# Learned estimates of DFT results for real and hypothetical materials (not simulated directly)

crystal, symmetry, theory, E_coh per atom [eV per atom]
Mg2In6Ga9Ge2, F-43m, ML-r2SCAN, 2.65
Pb4YSb3O13, R3m, ML-r2SCAN, 4.61
La16RhCu15Sb32, I-42m, ML-r²SCAN+rVV10, 4.35
Mg3As3Pd2Au, P21, ML-r2SCAN, 3.37
Zr24CrRuN13, Cm, ML-r2SCAN, 6.67
Cs2CeTl2Se4, C2/m, ML-r²SCAN+rVV10, 3.67
ordered Ca3La3Si0.5Sn0.5, P3m1, ML-r2SCAN, 3.37
Cu4CdCoIn2Te8, P-4, ML-r2SCAN, 3.03